ML-DFT-r2SCAN predicts that orthorhombic FeZn4Zr(1 1 2) surface (No. 63) has a specific surface energy of 1.4 J m-2.

ML-DFT-r2SCAN gives the (11-3) surface of HgTeS3 (P21/c) a specific surface energy of 0.2 J m-2.

ML-DFT-r2SCAN gives monoclinic InTiZr2(1 1 -3) surface (No. 12) a specific surface energy of 1.6 J m-2.

ML-r2SCAN+rVV10 predicts that trigonal BiCdGePoSnZn(10-10) surface (No. 156) has a specific surface energy of 0.5 J m-2.

ML-DFT-r2SCAN predicts that the (1-10) surface of Cs2InSbW2O8(AsO4)2 (P1) has a specific surface energy of 0.4 J m-2.

ML-r2SCAN+rVV10 predicts that trigonal Ca2GeS3(10-13) surface (No. 164) has a specific surface energy of 0.5 J m-2.

ML-DFT-r2SCAN gives monoclinic Al6P4Se8SiZn3(0 1 0) surface (No. 3) a specific surface energy of 0.6 J m-2.

ML-DFT-r2SCAN gives the (001) surface of Y2In4B2Pd (P4/mmm) a specific surface energy of 0.9 J m-2.

ML-DFT-r2SCAN gives the (102) surface of LaCoC (P4/mmm) a specific surface energy of 1.4 J m-2.

ML-r2SCAN+rVV10 predicts that rhombohedral AgCr3SeTe7(0001) surface (No. 160) has a specific surface energy of 0.3 J m-2.

ML-r2SCAN+rVV10 gives hexagonal Al3KO5(10-13) surface (No. 187) a specific surface energy of 1.6 J m-2.

ML-r2SCAN+rVV10 predicts that tetragonal KSbSr2Te(1 1 1) surface (No. 129) has a specific surface energy of 0.4 J m-2.